Estimated by a model fitted to DFT

1. bixbyite Y2O3, extra F atom between lattice sites and Sc occupying one Y site side by side: surrogate HSE06 (remark: shallow levels aren't counted) transition level above valence band (+1/0) 0.72 eV
2. α-Al2O3, substitutional Be on the Al site and Be substituting for Al on neighbouring sites: estimated HSE06 (remark: shallow levels aren't counted) ε(-1/-2) above the valence band maximum 2.05 eV